{"compound": "BaRuSi3", "space_group": "Cmc2_1", "method": "ML-r²SCAN", "Drude plasma frequency calculated with r2SCAN [eV]": 3.28}
{"compound": "Ba5Al2Sn5", "space_group": "C2/m", "method": "ML-r²SCAN", "plasma energy ħω_p [eV]": 1.97}
{"compound": "Ba2Sr7Ga2", "space_group": "P6_3/mmc", "method": "ML-r²SCAN", "plasma energy ħω_p [eV]": 1.24}
{"compound": "ZrFeNi4PdPt5", "space_group": "C2/m", "method": "ML-r²SCAN", "plasma energy ħω_p [eV]": 3.75}
{"compound": "LaNdGa8Co18", "space_group": "P4/mbm", "method": "ML-r²SCAN", "plasma energy ħω_p [eV]": 2.75}
{"compound": "Hf2Co3IrGe4", "space_group": "P-4m2", "method": "ML-r²SCAN", "plasma energy ħω_p [eV]": 3.32}
{"compound": "Ti2Te3S", "space_group": "Pm", "method": "ML-r2SCAN+rVV10", "plasma energy ħω_p [eV]": 2.03}
{"compound": "TaNiCu2", "space_group": "Pmmn", "method": "ML-r²SCAN", "plasma energy ħω_p [eV]": 4.00}
{"compound": "Ti6GaP2", "space_group": "P-62m", "method": "ML-r2SCAN, from the Fermi surface", "mean plasma energy ħω_p [eV]": 2.20}
{"compound": "SrYNi2Ge4", "space_group": "P-6m2", "method": "ML-r²SCAN", "plasma energy ħω_p [eV]": 4.45}
{"compound": "Pr2RhPt3", "space_group": "R-3m", "method": "ML-r²SCAN", "plasma energy ħω_p [eV]": 3.73}
{"compound": "Ca2CoIn3", "space_group": "P6_3/mmc", "method": "ML-r²SCAN", "plasma energy ħω_p [eV]": 2.41}
{"compound": "Mn3Zn11", "space_group": "Immm", "method": "ML-r²SCAN", "plasma energy ħω_p [eV]": 3.80}
{"compound": "ScTc4Ge2", "space_group": "Pnnm", "method": "ML-r²SCAN", "plasma energy ħω_p [eV]": 2.72}
{"compound": "ZnSnSbAs", "space_group": "I2_12_12_1", "method": "ML-r2SCAN+rVV10", "plasma energy ħω_p [eV]": 0.77}
{"compound": "Zr7Mn2Si7PtW7", "space_group": "Imm2", "method": "ML-r²SCAN", "plasma energy ħω_p [eV]": 1.92}